crystal, space group, case, functional, remark, result
AuCl, I41/amd, "interstitial H, in the growth that favours it most", ML-r2SCAN+rVV10 with HSE06 band edges, further charges may be stable, formation energy with Fermi level in mid gap 1.79 eV
ordered In0.25Al0.75P, P-43m, "Sn_In defect, in the growth that favours it most", ML-r2SCAN+rVV10 with HSE06 band edges, further charges may be stable, formation energy with Fermi level in mid gap -0.07 eV
HgCI3, Pnma, "v_I defect, in the growth that favours it most", ML-r2SCAN with HSE06 band edges, further charges may be stable, formation energy with Fermi level in mid gap 1.43 eV
Sr4PtBi2, I-42d, "v_Bi defect, in the growth that favours it most", ML-r2SCAN with HSE06 band edges, further charges may be stable, formation energy with Fermi level in mid gap 0.99 eV
Hf2SnO5, Pca2_1, Sc_Hf defect, "an ML model of the study of a defect (r2SCAN+rVV10, against HSE06's band edges)", further charges may be stable, "defect's formation energy in mid-gap, under the growth that favours it 0.38 eV"
BaMg2O3, Immm, "Ba_Mg defect, in the growth that favours it most", ML-r2SCAN with HSE06 band edges, further charges may be stable, formation energy with Fermi level in mid gap 3.48 eV
Ra5Si2N6, P212121, K on Ra's site, "an ML model of the study of a defect (r2SCAN, against HSE06's band edges, with one trapped carrier's self-interaction removed)", further charges may be stable, "defect's formation energy in mid-gap, under the growth that favours it 1.08 eV"
YScO3, R-3c, "Sc on Y's site, in the growth that favours it most", ML-r2SCAN with HSE06 band edges, further charges may be stable, formation energy with Fermi level in mid gap 0.42 eV
GaAlN2, P3m1, "interstitial Al, in the growth that favours it most", ML-r2SCAN with HSE06 band edges, further charges may be stable, formation energy with Fermi level in mid gap 6.69 eV
Ba4Zn4Si19, I-43m, Al_Si defect, "an ML model of the study of a defect (r2SCAN, against HSE06's band edges)", further charges may be stable, "defect's formation energy in mid-gap, under the growth that favours it 0.38 eV"
AgBiPtS3, P212121, interstitial Cu, "an ML model of the study of a defect (r2SCAN+rVV10, against HSE06's band edges)", further charges may be stable, "defect's formation energy in mid-gap, under the growth that favours it 0.66 eV"
Ba3SrZn4O8, I-4, "F_O defect, in the growth that favours it most", ML-r2SCAN with HSE06 band edges, further charges may be stable, formation energy with Fermi level in mid gap 0.31 eV
chalcopyrite lithium aluminum telluride, -, F_Te defect, "an ML model of the study of a defect (r2SCAN+rVV10, against HSE06's band edges)", further charges may be stable, "defect's formation energy in mid-gap, under the growth that favours it 2.04 eV"
calcium zirconate, P-1, "Cr_Zr defect, in the growth that favours it most", ML-r2SCAN with HSE06 band edges, further charges may be stable, formation energy with Fermi level in mid gap 1.00 eV
Ag2CdGeTe4, I-4, Al_i defect, "an ML model of the study of a defect (r2SCAN+rVV10, against HSE06's band edges)", further charges may be stable, "defect's formation energy in mid-gap, under the growth that favours it 2.21 eV"
W7PoO24, P-1, "Cl_O defect, in the growth that favours it most", ML-r2SCAN with HSE06 band edges, further charges may be stable, formation energy with Fermi level in mid gap 0.58 eV